Ti3NbZn (C2/m) / ML-r2SCAN / shear modulus 42 GPa
LaPm2Sb4 (Immm) / ML-r2SCAN / shear modulus 31 GPa
Ba3O (Cmme) / ML-r2SCAN / shear modulus 5 GPa
Ge4ScTi5 (C2/m, monoclinic) / ML-r2SCAN / shear modulus 74 GPa
LaNi4Pd (Cmmm, orthorhombic) / ML-r2SCAN / shear modulus 61 GPa
Al7C16Hf4Sc9 (R3m, rhombohedral) / ML-r2SCAN / shear modulus 130 GPa
CsDy2In2 (I4/mmm, tetragonal) / ML-r2SCAN / shear modulus 14 GPa
Ag2Ba8Pt (C2/m, monoclinic) / ML-r2SCAN / shear modulus 6 GPa
Fe2Co3CuSn2 (P-4m2) / ML-r2SCAN / shear modulus 67 GPa
Sc3HfN3 (Pm-3m) / ML-r2SCAN / shear modulus 144 GPa
MnSi2TiY (I-4m2, tetragonal) / ML-r2SCAN / shear modulus 74 GPa
La12Zr3S10BrN9 (P-1) / ML-r2SCAN / shear modulus 38 GPa
BCo3Ga (Pm-3m, cubic) / ML-r2SCAN / shear modulus 97 GPa
In8TeS7 (R3m) / ML-r2SCAN+rVV10 / shear modulus 15 GPa
KTlSc3Te6 (C2) / ML-r2SCAN / shear modulus 13 GPa
Mn2Ni9Rh2O17 (Fd-3m) / ML-r2SCAN / shear modulus 73 GPa